At the ML-DFT-r2SCAN level, BaCa2ZnSi2O8 in P-3m1 shows a me* of 0.44 m₀.
At the ML-r²SCAN+rVV10 level, K2PbI4 in Cmmm shows a me* of 0.61 m₀.
According to ML-DFT-r2SCAN, Pb3HfTi2Se9 in Pmm2 has a me* of 1.38 m₀.
At the ML-r²SCAN+rVV10 level, baylissite (K2Mg(CO3)2·4H2O) shows a me* of 0.58 m₀.